crystal & method & remark & conduction band offset of the second layer with respect to the first layer [eV] \\
\hline
In$_{0.5}$Al$_{0.5}$As$_{0.3125}$P$_{0.6875}$/In$_{0.6875}$Ga$_{0.3125}$As$_{0.3125}$P$_{0.6875}$ heterojunction, pseudomorphic on GaAs$_{0.25}$Sb$_{0.75}$(001) & ML-HSE06+SOC & this method failed a lab check & -0.51 \\
GaN/In0.125Al0.5Ga0.375N on ZnO(0001) & ML-HSE06+SOC & this method failed a lab check & 0.23 \\
Si$_{1-x}$Ge$_x$ (x = 0.71875)/Si$_{1-x}$Ge$_x$ (x = 0.6875) heterojunction, pseudomorphic on Si$_{0.5}$Ge$_{0.5}$(110) & ML-HSE06+SOC & this method failed a lab check & 0.00 \\
In$_x$Ga$_{1-x}$Sb (x = 0.3125)/AlAs$_{1-x}$Sb$_x$ (x = 0.875) heterojunction, pseudomorphic on InP$_{0.75}$Sb$_{0.25}$(001) & ML-HSE06+SOC & this method failed a lab check & 0.43 \\